All results below come from a machine-learned surrogate that estimates what the named method would give; none is a calculation or measurement. Some random noise has been added.

For the complex formed when the Zn interstitial joins a dopant-vacancy complex of composition Sn2V in silicon (Si), we find the surrogate HSE06 trap binding energy (last interstitial only, all species neutral, positive if trapped) to be 3.5 eV.
[surrogate HSE06] The E$_{bind}$ for neutral defects (positive means attraction) for C$_{\mathrm{i}}$–Sn$_{\mathrm{Ge}}$ in zinc-blende Si$_{0.5}$Ge$_{0.5}$ (modeled as an ordered alloy) is 0.3 eV.
The table lists the surrogate HSE06 pair binding energy (neutral defects, positive if bound) for tin on the germanium site adjacent to the vanadium interstitial in zinc-blende SiGe (an ordered alloy) as about 0.6 eV.
The surrogate HSE06 value of the pairing energy (neutral defects, positive = bound) for the complex formed by a nickel interstitial defect and a palladium interstitial defect in diamond cubic Si is 0.8 eV.
Surrogate HSE06 puts the vacancy-dopant cluster binding energy (amount by which the neutral cluster lies below all its isolated neutral parts) for a vacancy decorated with four Se on adjacent substitutional sites in diamond cubic Si at 10.6 eV.
The short answer is that the surrogate HSE06 binding energy (positive if they attract) (between neutral defects) for Al on the Ge site adjacent to interstitial Pd in zinc blende Si0.5Ge0.5 (F-43m, ordered alloy structure) is about 1.17 eV.
Evaluating the binding energy (positive if they attract) (between neutral defects) for the (Ptᵢ + Agᵢ) complex in Si with surrogate HSE06 gives 1.1 eV.
Q: What is the surrogate HSE06 E_bind (energy cost of separating the pair) for neutral pair from neutral constituents for a substitutional Au impurity adjacent to a Ti interstitial (Au_Si–Ti_i) in diamond cubic Si? A: 2.23 eV.
Result for interstitial Mo trapped by a single In3V defect in diamond-cubic Ge (Fd-3m) (remark: all defects neutral), surrogate HSE06 level, interstitial-to-cluster binding energy: about 1.9 eV.
Surrogate HSE06 neutral-interstitial binding energy for the defect in diamond cubic Si (Fd-3m) made by adding the Ti_i defect to the dopant-decorated vacancy ZnV: 2.5 eV.
For the complex formed when one Ru atom in an interstitial position joins a vacancy whose nearest neighbours include three Be in diamond cubic elemental silicon (remark: all defects neutral), the interstitial trapping energy at the surrogate HSE06 level of theory is 2.53 eV.
Modelling a P atom occupying a Si lattice site next to Ni at an interstitial site in zinc-blende Si0.5Ge0.5 (compositionally ordered alloy) with surrogate HSE06, one finds that the Eb (isolated defects minus complex) for neutral defects is 0.40 eV.
